Estimated by a model fitted to DFT

Within ML-estimated HSE06, interstitial oxygen neighboring a nitrogen dopant on an oxygen site in m-ZrO2 is found to have a pair binding energy for neutral pair from neutral constituents (> 0 is attractive) of 1.33 eV.
A selenium dopant on an oxygen site neighboring a lithium dopant on a gallium site in beta-Ga2O3 (C2/m) was studied in ML-predicted HSE06, where its pair binding energy for Li_Ga× + Se_O•• → (Li_Ga-Se_O)•• (> 0 is attractive) equals 3.98 eV.